Machine-learning estimates, not calculations

Formula; Space group; Case; Functional; Remark; Result
wurtzite AlN; P63mc; W on Al's site next to a vacancy of Al; estimated HSE06 hybrid DFT; shallow levels aren't counted; transition level above valence band (-2/-3) 5.41 eV
3C-silicon carbide; -; Pd_{C}–Sn_{Si}; surrogate HSE06 hybrid DFT; shallow levels aren't counted; transition level above valence band (+2/+1) 0.48 eV
InGaZnO₄ (IGZO); P2/m, No. 10; Ta_{Zn}–Naᵢ, ordered mixed crystal; ML-estimated HSE06 hybrid DFT; shallow levels aren't counted; transition level above valence band (+4/+3) 2.09 eV
sinoite (disilicon dinitride oxide); -; Se_{O}–Ti_{Si}; ML-estimated HSE06 hybrid DFT; shallow levels aren't counted; transition level above valence band (+1/0) 1.15 eV
wurtzite GaN; P63mc; Li on Ga's site next to interstitial Co; ML-estimated HSE06 hybrid DFT; shallow levels aren't counted; transition level above valence band (+1/0) 1.25 eV
diamond cubic Si; Fd-3m; Cl on Si's site next to interstitial Fe; ML-estimated HSE06 hybrid DFT; shallow levels aren't counted; transition level above valence band (+2/+1) 0.36 eV
alpha-alumina; R3̄c, No. 167; defect pair of a Hf-for-Al substitution and vanadium at an interstitial site; surrogate HSE06 hybrid DFT; shallow levels aren't counted; transition level above valence band (+4/+3) 1.74 eV
tungstenite (tungsten disulfide); P6₃/mmc, No. 194; La_{W}–O_{S}; ML-HSE06 hybrid DFT; shallow levels aren't counted; transition level above valence band (0/-1) 0.34 eV